## potassium lead fluoride K4PbF6 (space group #167)
ML-r2SCAN results
hole effective mass m_p*: 8 m_0

## Cs2LiAsH6 (space group Fm-3m)
ML-r2SCAN+rVV10 results
hole effective mass m_p*: 1.5 m_0